Estimates, from a fitted model

For each compound: ML-estimated lattice parameter [Å]; ML-estimated formation enthalpy [eV/atom]; ML-estimated melting point [K]; ML-estimated Debye temperature [K]; ML-estimated bulk modulus [GPa]
Na2VSiO5 [P4/nmm]: 7.19 -2.65 1476 542 83
Sr2Bi2Se2S3 [P-3m1]: 4.356 -1.25 1304 213 44.6
Cs0.3Ge0.42Co1.03Tl1.8Si0.54S4 [I-4]: 9.04 -0.64 1024 180 29.5
DyZnIn [P63/mmc]: 4.942 -0.53 1417 263 69
Eu3PN [Pm-3m]: 4.991 -1.30 1724 259 62
NaCu2As2 [P4/nmm]: 4.043 -0.26 1029 259 58
CuAlSe1.9 [I-42d]: 5.603 -0.79 1439 279 75
DyPdMg [F-43m]: 7.65 -0.68 1264 205 72
CeCo3Si2 [P6/mmm]: 5.259 -0.66 1785 481 153
GdInRh2 [Fm-3m]: 6.249 -0.74 1762 257 133
CdHg(SeSnN)4 [I-4]: 8.85 -0.14 1087 222 63
Ru3Pt [Pm-3m]: 3.226 -0.01 2270 451 296
CeO0.4F0.6BiS2 [P4/nmm]: 4.001 -1.98 1523 230 73
CdCu2GeSe3.5S0.5 [I-42m]: 5.727 -0.42 1076 237 65
Bi10Ga5Br4 [I4/mcm]: 8.45 -0.32 543 135 31.3
Mg3Cr2N6 [R-3c]: 5.568 -0.74 1608 598 125
TiInCu [P63mc]: 4.780 -0.21 1289 330 102
Pb0.01Bi0.29Sb1.7Te2.94S0.06 [R-3m]: 4.281 -0.13 835 166 37.7
AlAs0.67P0.33 [F-43m]: 5.461 -0.68 2101 425 80
Ca3TiSn2O9 [P-3m1]: 5.546 -2.86 2116 571 160
ZnInGaS4 [P3m1]: 3.946 -0.87 1336 278 54
Pt2ErMn20 [Fd-3m]: 9.57 -0.16 1536 380 114
Zn2Al0.15Ga0.85CuS4 [I-42m]: 5.349 -0.92 1580 350 85
Pt5Si3 [I4/mcm]: 6.168 -0.64 1515 275 219
Tb2Fe12As7 [P63/m]: 8.40 -0.41 1420 335 123
Tl3Cr2Br9 [P63/mmc]: 7.14 -0.98 727 123 17.3
Pt3O3.99S0.01 [Pm-3n]: 6.60 -0.52 1562 304 248
Li6ZnMn3O10 [R-3]: 5.945 -2.11 1411 600 124
Tb6SnP4Cl6 [P213]: 8.96 -2.03 1407 261 57
ScOs4P2 [P42/mnm]: 8.03 -0.50 2162 335 268
Ag2GeAlCl7 [P3121]: 9.82 -1.15 474 159 15.0
GdPbMg [F-43m]: 5.903 -0.58 1426 204 52